Provenance: each value below was estimated by a machine-learned model emulating the named method, and none was calculated or measured. Some random noise has been added.

Within estimated DFT-HSE06, the pair binding energy (energy released on pairing) for neutral pair from neutral constituents for a defect pair of interstitial Zr and interstitial Sc in alpha-GaN comes to about 0.41 eV.
Applied to the (Cr$_\text{i}$ + Na$_\text{i}$) complex in anatase titanium(IV) oxide, estimated DFT-HSE06 gives the binding energy (positive if they attract) (between neutral defects) as 0.4 eV.
Applied to substitutional selenium on the S site adjacent to a single vanadium adatom in ML MoS2 (remark: all defects neutral), estimated DFT-HSE06 gives the pairwise binding energy as -0.35 eV.
The pairing energy (energy released on pairing) for neutral pair from neutral constituents that estimated DFT-HSE06 assigns to the W-Ta pair (W_Si–Ta_Hf) in HfSiO4 (I41/amd, tetragonal) is 4.2 eV.
The Eb (positive = bound) for neutral defects that estimated DFT-HSE06 assigns to Au on Ga's site next to interstitial Cl in zinc-blende GaSb (F-43m) is 0.29 eV.
Modelling a pair made of a tantalum interstitial and a zirconium interstitial in zinc-blende SiC with estimated DFT-HSE06, one finds that the E_b for neutral pair from neutral constituents (positive = bound) is about 3.2 eV.
Estimated DFT-HSE06 | S on O's site next to Zn on Y's site in cubic Y2O3 (Ia-3) | pair binding energy for neutral defects (positive = bound) | 1.5 eV
Within the estimated DFT-HSE06 approximation, the binding energy (positive if they attract) (between neutral defects) for Ag in an interstitial position next to C in an interstitial position in wurtzite BeO (P6₃mc, no. 186) takes the value about 5.1 eV.
Our estimated DFT-HSE06 estimate of the defect-pair binding energy (all species neutral, positive for attraction) for arsenic occupying one W site in the first coordination shell of substitutional phosphorus on the S site in ML WS2 is 0.8 eV.
Density functional theory with estimated DFT-HSE06 puts the pairing energy for neutral pair from neutral constituents (> 0 is attractive) for the Be_Ti-Cu_Sr associate in tetragonal TiSrO₃ (I4/mcm) at about 0.4 eV.
Entry for P on O's site next to Sb on O's site in Cu2O (Pn-3m): estimated DFT-HSE06 binding energy (positive if bound) for neutral defects = 0.19 eV.
In the estimated DFT-HSE06 description of the Ni-Se pair (Ni<sub>i</sub>–Se<sub>O</sub>) in cassiterite (SnO<sub>2</sub>), the binding energy (positive if they attract) (between neutral defects) is 0.7 eV.
For reference, the estimated DFT-HSE06 pairing energy for neutral pair from neutral constituents (energy released on pairing) for the Re-Cu pair (Re(N)–Cu(i)) in sinoite (disilicon dinitride oxide) is 4.3 eV.
According to estimated DFT-HSE06, the E_bind (neutral pair from neutral constituents, > 0 is attractive) for P on B's site next to interstitial H in cubic BAs (F-43m) equals about 1.7 eV.
Going by estimated DFT-HSE06, the binding energy (positive if they attract) (between neutral defects) for H on O's site next to Si on O's site in HfO2 (Pca21) should be about -0.5 eV.
